* cubic RbCaH3 (rubidium calcium hydride) (space group Pm-3m): ML-r2SCAN+rVV10 G-modulus 20 GPa
* KNbO3/K0.5Na0.5Nb0.5Sb0.5O3 on SrTiO3(001): an ML model of a dielectric-dependent hybrid with spin–orbit coupling (remark: this method failed a lab check) conduction band step from KNbO3 to K0.5Na0.5Nb0.5Sb0.5O3 1.6 eV
* orthorhombic K2Te2 (potassium ditelluride) (space group Pbam): ML-G0W0 from HSE06 with spin-orbit coupling estimated band gap 2.0 eV
* monolayer BiOBr on NiTe2: ML-r2SCAN+rVV10 unrelaxed separation energy per unit area 0.2 J m⁻²